These calculated values have been blurred a little, so none is exact

As_int [+1] in SiC (P63mc) (4H, unpaired electrons: 2) was studied in approximate HSE06 (remark: If the spin changes on the way, to 0 unpaired electrons, the barrier in HSE06 could be as low as 3.06 eV), where its migration energy (within the (0 0 1) plane) equals 2.76 eV. An Y vacancy in bixbyite Y2O3 was studied in approximate HSE06 (remark: the host may rearrange around v_Y(+2); the host may rearrange around v_Y(+1); a lower state of v_Y(+2) may be missing), where its transition level above valence band (+2/+1) equals 0.55 eV. Al hopping via vacancies in CaF2 (Fm-3m) (fluorite-type, on Ca's site, paired with a vacancy of Ca, charge -1) was studied in approximate r2SCAN, where its migration barrier (in all three dimensions) equals 1.33 eV. B on Ga's site next to B on Ga's site in zinc-blende GaAs was studied in approximate HSE06, where its binding energy (positive if they attract) (B_Ga(0) + B_Ga(0) → B_Ga–B_Ga(0)) equals -0.21 eV. Mn on Ga's site next to P on N's site in wurtzite GaN (P63mc) was studied in approximate HSE06, where its equilibrium binding energy at mid-gap equals 0.87 eV. A complex of a fluorine atom occupying an oxygen site and iron replacing a gallium atom in beta-Ga2O3 (C2/m) was studied in approximate HSE06, where its binding energy, neutral complex from neutral partners equals 1.52 eV. Within approximate HSE06, the nearest-neighbour pair of the Sc_Zr substitutional defect and the Ge-on-Zr substitution in monoclinic ZrO2 is found to have a binding energy with the Fermi level at the conduction band's bottom of 0.25 eV. Within approximate HSE06, a missing Te atom beside a Na_Cd substitution in zinc-blende CdTe (F-43m) is found to have an energy gain upon Na_Cd(-1) + v_Te(0) → Na_Cd–v_Te(-1) of 0.53 eV. Within approximate HSE06, Cl on Se's site next to N on Se's site in zinc-blende ZnSe (F-43m) is found to have a binding energy in the neutral charge state of 3.04 eV. An In_Sn substitution next to substitutional potassium on the tin sublattice in litharge-type SnO was studied in approximate HSE06, where its fixed-charge binding energy (q = 0) equals 0.7 eV. Within approximate HSE06, Si on the Ga sublattice adjacent to one Si atom in place of a host Ga atom in zinc-blende GaP (F-43m) is found to have a binding energy for E_F pinned at the valence band's top of -0.55 eV. In_Al–V_Al pair [-3] in AlN (P63mc) (wurtzite) was studied in approximate HSE06, where its migration barrier (within the (0 0 1) plane) equals 2.61 eV. N on Se's site next to P on Se's site in bulk 2H-WSe2 was studied in approximate HSE06, where its binding energy (positive if they attract) (Fermi level at the valence band's top) equals 0.37 eV. Within approximate HSE06, the 1NN complex of the H_i defect with one La atom in place of a host Zr atom in zircon, ZrSiO4 is found to have a transition level above valence band (0/-2) of 5.18 eV. Within approximate HSE06, one O atom in place of a host As atom immediately neighbouring the O-on-As substitution in zinc-blende AlAs (F-43m) (remark: the host may rearrange around O_As–O_As(0)) is found to have a ε(+2/0) above the valence band maximum of 0.62 eV. A Li_Be substitution in wurtzite BeO was studied in approximate HSE06, where its 0/-1 thermodynamic level (from VBM) equals 0.78 eV. Within approximate HSE06, the 1NN complex of interstitial H with Ti occupying one Al site in α-Al2O3 is found to have an association energy for Ti_Al(0) + H_i(-1) → Ti_Al–H_i(-1) of 1.65 eV. Within approximate HSE06, C on N's site next to a vacancy of B in bulk hexagonal BN (remark: C_N–v_B(-3) may not be converged; C_N–v_B can rearrange into a lower defect) is found to have a transition level above valence band (-2/-3) of 5.48 eV. A vacancy left by a missing O atom paired with a single O vacancy at nearest-neighbour distance in rutile GeO2 (P42/mnm) was studied in approximate HSE06 (remark: v_O–v_O(+4) may not be converged), where its binding energy (positive if they attract) (v_O(+2) + v_O(+2) → v_O–v_O(+4)) equals -0.55 eV. N substituting for S in the first coordination shell of O occupying one S site in 2H-WS2 (P63/mmc) was studied in approximate HSE06, where its energy released by the reaction N_S(-1) + O_S(0) → N_S–O_S(-1) equals 0.19 eV. A nearest-neighbor pair of interstitial Si and Pt on the Si site in silicon was studied in approximate HSE06 (remark: Pt_Si–Si_i(0) has rearranged away from the named sites), where its E_B (neutral) equals 4.17 eV. Within approximate r2SCAN, the +1 state of Co in interstitial configuration in Cu2O (Pn-3m) (cuprite, unpaired electrons: 2) (remark: The search reached its limit of time before it had tried every likely hop, so a lower path is likelier than usual) is found to have a kinetic barrier to long-range diffusion (in all three dimensions) of 0.64 eV. Within approximate HSE06, the Ga_Zn-V_Zn complex in crystalline InGaZnO4, with Ga and Zn ordered in rows (remark: the host may rearrange around Ga_Zn–v_Zn(+2); a lower state of Ga_Zn–v_Zn(+2) may be missing; the host may rearrange around v_Zn(+1); a lower state of v_Zn(+1) may be missing) is found to have a binding energy (positive if they attract) (Ga_Zn(+1) + v_Zn(+1) → Ga_Zn–v_Zn(+2)) of 0.08 eV. Mn(i) in charge state +2 in LaAlO3 (R-3c) (rhombohedral, unpaired electrons: 3) was studied in approximate r2SCAN, where its migration enthalpy (in all three dimensions) equals 2.53 eV. Within approximate r2SCAN, interstitially diffusing O in rock-salt TaC is found to have a migration barrier (in all three dimensions) of 0.76 eV. Within approximate HSE06, an extra F atom between lattice sites paired with substitutional C on the Si site at nearest-neighbour distance in quartz (SiO2) (P3221) (remark: C_Si–F_i(+1) can rearrange into a lower defect; C_Si–F_i(0) can rearrange into a lower defect; C_Si–F_i can rearrange into a lower defect) is found to have a transition level above valence band (+1/0) of 1.55 eV. Within approximate r2SCAN, interstitially diffusing H in Au (fcc) is found to have a migration barrier (in all three dimensions) of 0.04 eV. Within approximate r2SCAN, mobile interstitial Ga carrying total charge +3 in TiO2 (I41/amd) (anatase) is found to have a rate-limiting migration barrier (in all three dimensions) of 1.38 eV. Within approximate HSE06, Sc at a Hf site next to Ti replacing a Hf atom in polar orthorhombic HfO2 is found to have a -1/-2 thermodynamic level below the CBM of 2.01 eV. The Mg_Sc-Mg_Sc complex in cubic Sc2O3 (Ia-3) was studied in approximate HSE06, where its transition level above valence band (0/-2) equals 1.46 eV. A nearest-neighbor pair of W on the Hf site and a F_O substitution in Hf0.5Zr0.5O2 in hafnia's polar orthorhombic form, with Hf and Zr in alternate (001) planes was studied in approximate HSE06 (remark: some electrons of F_O–W_Hf(-2) may be the host's own; some electrons of W_Hf(-3) may be the host's own), where its defect-pair binding energy for F_O(+1) + W_Hf(-3) → F_O–W_Hf(-2) equals 0.67 eV. Within approximate HSE06, Si substituting for N beside Mg at a Si site in beta-Si3N4 (P63/m) is found to have a binding energy evaluated at the valence band's top of 8.85 eV.